Machine-learning estimates, not calculations

crystal  symmetry  case  theory  remark  result
diamond (carbon)  -  phosphorus–tellurium complex (PC–TeC)  ML-estimated hybrid DFT (HSE06)  shallow levels aren't counted  (+2/+1) CTL below the CBM 3.57 eV
ZnTe (zinc telluride)  F-43m  W_i diffusion, zinc-blende, charge state +2  surrogate hybrid DFT (HSE06)  -  migration barrier 1.27 eV
rutile titanium(IV) oxide  -  phosphorus–vacancy complex (PTi–VTi)  ML-estimated hybrid DFT (HSE06)  -  E_b for (P_Ti–V_Ti)• from P_Ti• + V_Ti× (energy cost of separating the pair) 0.4 eV
zinc-blende GaSb  F-43m  Nb on Ga's site next to interstitial Mn  ML-hybrid DFT (HSE06)  -  E_b for Fermi energy at mid-gap (energy cost of separating the pair) 0.33 eV
zinc-blende indium monophosphide  -  gallium–sulfur complex (GaP–SP)  estimated hybrid DFT (HSE06)  -  E_b for (Ga_P–S_P)′ from Ga_P′′ + S_P• (energy cost of separating the pair) 0.55 eV
β-gallium sesquioxide  C2/m  antimony–oxygen complex (Sb_Ga–O_i)  ML-predicted hybrid DFT (HSE06)  shallow levels aren't counted  (0/-2) CTL above the VBM 4.14 eV
sinoite (disilicon dinitride oxide)  -  carbon–indium complex (CN–InSi)  ML-estimated hybrid DFT (HSE06)  shallow levels aren't counted  (-1/-2) CTL below the CBM 2.84 eV
baddeleyite-type hafnium(IV) oxide  -  pair made of a sulfur-for-oxygen substitution and a vanadium interstitial defect  surrogate hybrid DFT (HSE06)  -  E_b for (S_O–vanadium_i)•• from S_O× + vanadium_i•• (energy cost of separating the pair) 0.34 eV
alpha-tin(II) oxide  P4/nmm  arsenic–vacancy complex (AsO–VSn)  surrogate hybrid DFT (HSE06)  shallow levels aren't counted  (0/-1) CTL above the VBM 0.35 eV
rutile germanium(IV) oxide  P42/mnm  magnesium–sodium complex (Mg_Ge–Na_i)  surrogate hybrid DFT (HSE06)  -  E_b for (Mg_Ge–Na_i)′ from Mg_Ge′′ + Na_i• (energy cost of separating the pair) 1.15 eV
zinc-blende SiGe  F-43m  P on Si's site next to Pd on Ge's site, an ordered alloy  ML-hybrid DFT (HSE06)  -  E_b for neutral pair from neutral constituents (energy cost of separating the pair) 1.26 eV
alpha-aluminum(III) oxide  -  beryllium–bromine complex (BeAl–BrO)  ML-predicted hybrid DFT (HSE06)  -  E_b for (Be_Al–Br_O)• from Be_Al× + Br_O• (energy cost of separating the pair) 1.43 eV